These calculated values have been blurred a little, so none is exact.

The predicted segregation energy from bulk Si for substitutional Zn on Ge or Si sites at the Ge/Si(001) interface (incorporated dose: 1.69x10^14 at/cm2), using approximate r2SCAN, is -0.85 eV.
Within approximate r2SCAN, the segregation energy from bulk GaAs for P in place of As at the interface of Al0.25Ga0.75As on GaAs(001) (0.78×10¹⁴ per cm²) comes to -0.10 eV.
Checked the approximate r2SCAN segregation energy from bulk Ge for interstitial O at the Ge/Si(111) interface (incorporated dose: 1.95x10^14 at/cm2) and got about -1.4 eV.
Entry for substitutional Zn on Ge or Si sites at the Ge/Si(110) interface (incorporated dose: 1.59x10^14 at/cm2): approximate r2SCAN segregation energy from bulk Ge = about 0.09 eV.
The approximate r2SCAN number for the segregation energy from bulk Ge of substitutional B on Ge or Si sites at the Ge/Si(001) interface (incorporated dose: 1.69x10^14 at/cm2) is about 0.15 eV.
The approximate r2SCAN prediction for the segregation energy from bulk GaAs of the Ge-on-Al or Ge-on-Ga substitutional defect at the interface of Al0.5Ga0.5As on (001) GaAs (incorporated dose: 0.78x10^14 at/cm2) is -0.06 eV.
We report the approximate r2SCAN segregation energy from bulk Si0.75Ge0.25 for zinc substituted for germanium or silicon at the interface of Si0.75Ge0.25 grown on Si(110) (incorporated dose: 0.6x10^14 at/cm2) (remark: the alloy is an ordered stand-in) as about 0.13 eV.
Density functional theory with approximate r2SCAN puts the segregation energy from bulk Si for antimony substituted for germanium or silicon at the interface of Si0.75Ge0.25 grown on Si(001) (incorporated dose: 0.84x10^14 at/cm2) (remark: the alloy is an ordered stand-in) at -0.04 eV.
Question: For Cu as an interstitial at the interface of In0.25Ga0.75N on GaN(0001) (2.85×10¹⁴ per cm²), what is the segregation energy from bulk GaN in approximate r2SCAN? Answer: -0.50 eV.
If approximate r2SCAN is used for the Na interstitial at the interface between Si0.5Ge0.5 and the Si(001) substrate (incorporated dose: 0.84x10^14 at/cm2) (remark: the alloy is an ordered stand-in), the resulting segregation energy from bulk Si0.5Ge0.5 is -0.03 eV.
Evaluating the segregation energy from bulk Si0.5Ge0.5 for substitutional In on Ge or Si sites at the Si0.5Ge0.5/Ge(001) interface (incorporated dose: 1.55x10^14 at/cm2) (remark: the alloy is an ordered stand-in) with approximate HSE06 gives -0.23 eV.
In approximate HSE06, the segregation energy from bulk GaAs associated with Mn in place of Ga or In at the interface of In0.5Ga0.5P on GaAs(001) (1.56×10¹⁴ per cm²) is -0.1 eV.
Applied to substitutional Zn on Ge or Si sites at the Ge/Si0.25Ge0.75(001) interface (incorporated dose: 1.59x10^14 at/cm2) (remark: the alloy is an ordered stand-in), approximate r2SCAN gives the segregation energy from bulk Ge as about 0.1 eV.
For the O interstitial at the interface between Si0.5Ge0.5 and the Si(001) substrate (incorporated dose: 0.84x10^14 at/cm2) (remark: the alloy is an ordered stand-in), the approximate r2SCAN segregation energy from bulk Si is -0.14 eV.
System: substitutional Zn on Ge or Si sites at the Ge/Si(111) interface (incorporated dose: 1.95x10^14 at/cm2); functional: approximate HSE06; segregation energy from bulk Si: about -0.90 eV.
The segregation energy from bulk Al0.25Ga0.75N that approximate r2SCAN assigns to B in place of Al or Ga at the interface of Al0.25Ga0.75N on GaN(0001) (2.85×10¹⁴ per cm²) is about 0.09 eV.
For the segregation energy from bulk AlN of the Mn-on-Al or Mn-on-Ga substitutional defect at the interface of AlN on (0001) GaN (incorporated dose: 2.85x10^14 at/cm2) (remark: a nearly equal site gives another shift), approximate HSE06 yields 0.02 eV.
Estimated segregation energy from bulk Si0.25Ge0.75 for substitutional Al on Ge or Si sites at the Ge/Si0.25Ge0.75(001) interface (incorporated dose: 0.79x10^14 at/cm2) (remark: the alloy is an ordered stand-in) (approximate r2SCAN): -0.13 eV.
